Li₅Ge₂ [R3̄m] by ML-r²SCAN → imaginary part of the interband dielectric function at 1.5 eV 7.2
alpha-Ti₂Be₁₇ by ML-r²SCAN → imaginary part of the interband dielectric function at 1.5 eV 23.0